Approximate values from a learned model for materials that may not exist (not calculations).

[ML-r²SCAN] orthorhombic Sc2Ru3Ir3 (Pmmm): VLT (10 nm film) = 17.4 %